{"compound": "C₁₂H₃₆Cl₃YO₆S₆", "space_group": "R3̄", "method": "ML-r2SCAN+rVV10 shifted to the HSE06 gap", "Abbe number (νd)": 43.9}
{"compound": "K₄SnGeF₁₂", "space_group": "P4₂/mnm", "method": "ML-r2SCAN shifted to the HSE06 gap", "Abbe number (νd)": 101}
{"compound": "LiPO3", "space_group": "P21/c", "method": "ML-r2SCAN+rVV10 shifted to the HSE06 gap", "Abbe number (νd)": 84}
{"compound": "Rb₂BaNb₂O₇", "space_group": "C2/m", "method": "ML-r2SCAN shifted to the HSE06 gap", "Abbe number (νd)": 26.4}